Estimated by a model fitted to DFT

Within surrogate r2SCAN+rVV10, P4/mmm SrNb4O6(001) on Ccce AuSn4(010) is found to have a work of separation of 0.97 J/m². Within surrogate r2SCAN+rVV10, the Al(001)–Zr-terminated aluminium diboride-structured ZrB2(0001) interface (remark: this method has passed no lab check, and failed one on pairs that react) is found to have a work of separation of 3.94 J/m². Hf2Te(001) (C2/m) on top of La2O3(01-11) (P-3m1) was studied in surrogate r2SCAN+rVV10 (remark: this method failed a lab check: work of separation), where its work of separation equals 1.29 J/m². Within surrogate r2SCAN+rVV10, Pm-3m RuAl(110) on Fm-3m VN(100) is found to have a work of separation of 2.87 J/m². Within surrogate r2SCAN+rVV10, NiS(11-20) (R3m) on top of CdS(100) (F-43m) (remark: this method failed a lab check: work of separation) is found to have a work of separation of 0.49 J/m². Mo5Si3(110) (I4/mcm) on top of PdCoO2(0001) (R-3m) was studied in surrogate r2SCAN+rVV10, where its work of separation equals 5.43 J/m². Within surrogate r2SCAN+rVV10, ZrTe(10-10) (P-6m2) on top of Hf3AlN(001) (Cmcm) is found to have a work of separation of 1.52 J/m². Within surrogate r2SCAN+rVV10, Sn(100) (I4_1/amd) on top of SrHg(111) (Pm-3m) is found to have a work of separation of 1.38 J/m². Cr5B3(101) (I4/mcm) on top of Ti5Al2C3(0001) (R-3m) was studied in surrogate r2SCAN+rVV10, where its work of separation equals 5.23 J/m². Hf(0001) (P6_3/mmc) on top of K2SO4(001) (Pnma) was studied in surrogate r2SCAN+rVV10 (remark: this method failed a lab check: work of separation), where its work of separation equals 0.65 J/m². Imm2 SrSi6N8(010) on R-3 CaMgC2O6(10-14) was studied in surrogate r2SCAN+rVV10, where its work of separation equals 1.64 J/m². Within surrogate r2SCAN+rVV10, NaCl(110) (Fm-3m) on top of Bi2Sn2O7(110) (Fd-3m) is found to have a work of separation of 0.44 J/m².